Estimates, from a fitted model

Each compound, then its ML-estimated highest zone-center phonon frequency [cm⁻¹]
La0.08TiFeBi0.92PbO6: 707
BeInB: 705
K₀.₉₅Rb₀.₀₅MgP: 340
AgNdS₂ (No. 166): 262
KPbSe₂: 174
Zn4Co: 281
FeCrSeO₆: 878
KSn₂C₂Au: 1019
LiBr₀.₃₁Cl₀.₆₉: 228
CdSiAgO3F: 1010
SnCl₄ (stannic chloride): 402
Mg₄NbIr₃O₁₂ (No. 166): 763
Ta₀.₉₇Nb₀.₀₃TlGe₃O₉: 997
Cs2MnH9: 1927
ScP₂HO₇: 2051
MgNiO₂: 505
Te₂PdCl: 241
AgAsI₆: 199
Mn0.06Zn0.94Sb: 212
Zn₀.₇₅Mg₂.₂₅P₂: 359
Li₃TaNi₂H₄O₈: 2167
LaSP: 379
Ge₀.₉Si₀.₁Te: 214
Pr₃Ga₂I₂ (No. 12): 199